Please note that all values here are machine-learned estimates of the indicated method's results, not actual calculations or measurements. Some random noise has been added.

Within estimated r2SCAN, the best-site segregation energy for the Be_Si substitutional defect in the interfacial region of a-Lu$_{0.8}$Ti$_{0.2}$O$_{1.6}$/Si(001) (remark: an idealized interface; a learned potential made the glass) comes to -0.2 eV.
The estimated HSE06 data give the complex binding energy for neutral defects (positive = bound) for S on O's site next to interstitial Ni in bixbyite In2O3 (Ia-3) as 0.6 eV.
Estimated HSE06 predicts the binding energy (positive if they attract) (between neutral defects) for a defect pair of substitutional germanium on the molybdenum site and substitutional silicon on the molybdenum site in 2H-MoS₂ to be about 0.13 eV.
For a vacancy of O next to interstitial Nb in HfO2 (Pca21), the estimated HSE06 pair binding energy for neutral pair from neutral constituents (positive if bound) is 1.41 eV.
[estimated HSE06] The binding energy of the complex for neutral pair from neutral constituents (isolated defects minus complex) for a pair made of W in an interstitial position and B in an interstitial position ($\mathrm{W_{i}}$–$\mathrm{B_{i}}$) in CdTe is about 3.6 eV.
With estimated r2SCAN, the interfacial segregation energy for one Zr atom in an interstitial position at the interface between GdSi$_2$ (ThSi2 type) and Si(001) (remark: an idealized interface) is -3.4 eV.
Turning to substitutional P at the Sn/SiGe(110) interface (remark: an idealized interface), the estimated r2SCAN segregation energy (energy change on moving the dopant from inside the semiconductor to its most stable interface site) amounts to about -1.2 eV.
System: VB(111) covered first with 1.1e15 atoms/cm² of B and then with Au(001) (remark: this method has passed no lab check, and failed one on pairs that react); functional: estimated r2SCAN+rVV10; relaxed adhesion energy (work per area to split the interface, minimized over which surface keeps the impurity): 2.7 J m-2.
Estimated r2SCAN energy of segregation (dopant at the optimal interface site minus dopant in the semiconductor) for an interface between La (fcc) and Si(111) containing interstitial Na (remark: an idealized interface): -0.8 eV.
With the estimated HSE06 functional, the incremental interstitial binding energy for diamond-cubic Ge (Fd-3m, #227) containing interstitial Ta attached to the Al2V complex (remark: all defects neutral) works out to 2.5 eV.
For a system consisting of H at an interstitial site held at a vacancy with four P on neighbouring lattice sites in α-Ge, the estimated HSE06 interstitial binding energy (relative to the existing neutral cluster and a distant neutral interstitial, positive if bound) is 2.2 eV.
In the estimated r2SCAN description of one S atom in an interstitial position at the interface of Si(111) with an overlayer of Hf$_5$Ge$_3$ (Mn5Si3 type) (remark: an idealized interface), the interfacial dopant segregation energy is -2.9 eV.
Estimated relaxed film-substrate work of separation for Cu(111) in contact with SrO-ended SrTiO$_3$(001) across an interface containing Cr at 1/2 monolayer coverage (remark: this method failed a lab check: a work of adhesion's change between two substrates) (estimated r2SCAN+rVV10): 1.6 J m-2.
For a nearest-neighbor Br_Ge–P_Ge pair in α-Ge, we find the estimated HSE06 complex binding energy for neutral pair from neutral constituents (positive = bound) to be 1.4 eV.
Estimated HSE06 puts the Eb (isolated defects minus complex) for neutral pair from neutral constituents for Hf on La's site next to interstitial Pd in rhombohedral LaAlO3 (R-3c) at about 2.65 eV.
In the case of one Cr atom in an interstitial position at the interface between LaRu$_2$ (relaxed from COD 1523459) and Ge(001) (remark: an idealized interface), the bulk-to-interface transfer energy (dopant energy at the best interface site minus that in the semiconductor) from estimated r2SCAN is -1.8 eV.
With estimated r2SCAN+rVV10, the work of separation for a film of Al(001) on Mo$_2$C(110) with an amount of Si equivalent to 0.88 ML at the interface (remark: this method has passed no lab check, and failed one on pairs that react) is 1.8 J m-2.
Evaluating the work of separation (relaxed separated slabs minus the joined interface, per unit area, with the impurity on its preferred side) for an overlayer of Pt(111) on SrF$_2$(110) with 7.1 atoms of H per square nanometre at the buried interface (remark: this method failed a lab check: a work of adhesion's change between two substrates) with estimated r2SCAN+rVV10 gives 0.5 J m-2.
